Learned estimates of DFT results for real and hypothetical materials:

We ran ML-r²SCAN+rVV10 on non-crystalline Si28.7Ca4.9Y4.2O49.8N12.5 (remark: a learned potential made the glass) and found that its material density is 2.92 g/cm³.
When C9H6Br3N [P-1] is calculated with ML-r²SCAN+rVV10, the heat of formation is 0.04 eV per atom.
When the ZnxCd1−xS (x = 0.625)/Ge heterojunction on a (110) GaAs substrate is calculated with ML-HSE06 + spin-orbit coupling (remark: this method failed a lab check), the valence band offset ΔE_v (positive if lower in Ge) is -2.05 eV.
When LiBaCaGe3 [Fmmm, no. 69] is calculated with ML-r2SCAN, the compression modulus is 42.5 GPa.
We ran an ML model of a dielectric-dependent hybrid + spin-orbit coupling on the LaScO3/KTaO3 heterojunction on a (001) PrScO3 substrate (remark: this method failed a lab check) and found that its valence band offset ΔE_v (positive if lower in KTaO3) is -0.03 eV.
We ran ML-r²SCAN+U on Ba2Ca2AcFe5O13 [P-1, no. 2] and found that its heat of formation is -2.50 eV per atom.
We ran ML-HSE06 + spin-orbit coupling on the In0.4375Al0.5Ga0.0625Sb/InxAl1−xSb (x = 0.5625) heterojunction on a (001) InSb substrate (remark: this method failed a lab check) and found that its valence band offset ΔE_v (positive if lower in In0.5625Al0.4375Sb) is 0.01 eV.
When the (001) surface of Ba9Ca5In6Sn6Pd18 [P4mm, no. 99] is calculated with ML-r2SCAN, the vacuum work function is 1.95 eV.